These calculated values have been blurred a little, so none is exact.

For Zn on Ga's site next to a vacancy of Ga in CuAu-I ordered InGaAs2 (P-4m2, an ordered alloy) (remark: Zn_Ga–v_Ga(-2) is lower with its parts further apart; the host may rearrange around Zn_Ga–v_Ga(-2); Zn_Ga–v_Ga can rearrange into a lower defect; at or just beyond a band edge in HSE06), the transition level below conduction band (-2/-3) expected from approximate DFT-HSE06 is -0.36 eV.
The transition level below conduction band (-1/-4) obtained with approximate DFT-HSE06 for Vac$_\text{Si}$-Hf$_\text{Si}$ in α-quartz silica (P3$_{2}$21) (remark: the host may rearrange around Hf_Si–v_Si(-1); Hf_Si–v_Si(-4) can rearrange into a lower defect; Hf_Si–v_Si(-4) has rearranged away from the named sites; Hf_Si–v_Si(-4) may not be converged; Hf_Si–v_Si can rearrange into a lower defect) is 1.92 eV.
We report the approximate DFT-r2SCAN valence band offset (GaAs less Ge) for the GaAs/Ge(001) heterointerface as -0.87 eV.
The approximate DFT-r2SCAN data give the unrelaxed work of separation for Al$_{2}$O$_{3}$ covered by NiTa (remark: a learned potential made the glass) as 1.90 J/m².
Evaluating the hole barrier for a RhGa/c-BN(001) Schottky junction (remark: this method failed its lab check) with approximate r2SCAN with HSE06 band edges gives about 3.08 eV.
The value we adopt for the approximate r2SCAN+rVV10 with HSE06 band edges hole barrier from the lower sheet into the upper of a bilayer with PtS$_{2}$ on top of PtTeSe (remark: this method failed a lab check: barrier for holes) is about 1.36 eV.
Entry for Sb in place of Ge or Si at the interface of Si0.5Ge0.5 on Ge(001) (1.55×10¹⁴ per cm²) (remark: the alloy is an ordered stand-in): approximate DFT-r2SCAN energy relative to the main interface site (in place of Ge, in the first atomic layer of Ge) = about 0.07 eV.
For a system consisting of a bilayer with PtS$_{2}$ on top of PbI$_{2}$ (remark: this method failed a lab check: barrier for holes), the approximate r2SCAN+rVV10 with HSE06 band edges hole barrier from the lower sheet into the upper is about -0.56 eV.
The approximate r2SCAN+rVV10 with HSE06 band edges electron barrier from the lower sheet into the upper for a bilayer with WSi$_{2}$N$_{4}$ on top of SbI$_{3}$ is 1.05 eV.
For S$_\text{Si}$-C$_\text{Si}$ in silicon-I, we find the approximate DFT-HSE06 binding energy (positive if they attract) (between neutral defects) to be about 1.12 eV.
The short answer is that the approximate r2SCAN+rVV10 work of separation for the polar orthorhombic hafnia-type ZrO$_{2}$(210)/Zn(0001) interface (remark: this method failed a lab check: a work of adhesion's change between two substrates) is about 1.1 J/m².
Based on approximate DFT-HSE06, the migration barrier (along [0 0 1]) for Li migration by the interstitial mechanism in AlN (P63mc, wurtzite, charge +1) is estimated at about 1.18 eV.
The approximate DFT-r2SCAN result for the segregation energy (from the interior of Ge) of S_Ge or S_Si at the Ge/Si$_{0.25}$Ge$_{0.75}$(001) heterointerface (0.79×10¹⁴ per cm²) (remark: the alloy is an ordered stand-in) is -0.08 eV.
Method: approximate DFT-HSE06; property: transition level above valence band (-2/-3); structure: Vac$_\text{O}$-Zr$_\text{Y}$ in C-type yttria (remark: at or just beyond a band edge in HSE06); value: about 6.25 eV.
Within the approximate LDA (VASP, on a learned potential's structure, mesh ang: 32) approximation, the segregation energy per defect for a Σ27(115) grain boundary in Cu with S for its roomy atom, in a 2-fold cell takes the value about -0.44 eV.
[approximate r2SCAN+rVV10] The work of separation for the NaTaO$_{3}$(120)/Ta(110) interface (remark: this method failed a lab check: a work of adhesion's change between two substrates) is about 2.3 J/m².
The approximate DFT-r2SCAN solute-vacancy binding energy (positive if they attract) for Pt-vacancy-assisted migration of Pt-site Ti in fcc platinum (remark: The lowest form has the vacancy as far from the guest as the definition allows, so they may repel, and be kept together only by the definition) is about 0.00 eV.
For diffusion of interstitial Pd in zircon-type ZrSiO$_{4}$ (q = 0), the migration barrier (along [0 0 1]) expected from approximate DFT-r2SCAN is 0.4 eV.
